Within ML-r2SCAN+rVV10, a-Nb41Ga27Ge32 (at.%) (remark: a learned potential made the glass) is found to have a Young's modulus of 124 GPa.
amorphous Hf66Nb34 oxide was studied in ML-r2SCAN+rVV10 (remark: a learned potential made the glass), where its Young's modulus equals 122 GPa.
melt-quenched amorphous Sc2O3-Al2O3-Lu2O3 (molar ratio 50:32:18) was studied in ML-r2SCAN+rVV10 (remark: a learned potential made the glass), where its Young's modulus equals 134 GPa.
amorphous Sn11Te84Se5 was studied in ML-r2SCAN+rVV10 (remark: a learned potential made the glass), where its Young's modulus equals 20.9 GPa.
amorphous Y49Sr42Ta9 oxide was studied in ML-r2SCAN+rVV10 (remark: a learned potential made the glass), where its Young's modulus equals 78 GPa.
amorphous Cu81Al19 oxide was studied in ML-r2SCAN+rVV10 (remark: a learned potential made the glass), where its Young's modulus equals 84 GPa.
melt-quenched amorphous Fe68B14N18 (at.%) was studied in ML-r2SCAN (remark: a learned potential made the glass; the modulus is about 15% above a fully relaxed glass's), where its Young's modulus equals 170 GPa.
Within ML-r2SCAN+rVV10, melt-quenched amorphous Mo37Ti26H37 (at.%, 2.515 g/cc) (remark: a learned potential made the glass) is found to have a Young's modulus of 191 GPa.